Machine-learning estimates, not calculations

{"compound": "4H-SiC", "system": "Ga-on-Si substitution immediately neighbouring an interstitial Na atom", "method": "ML-predicted HSE06", "Fermi-level-dependent binding energy at the valence band's top [eV]": 0.44}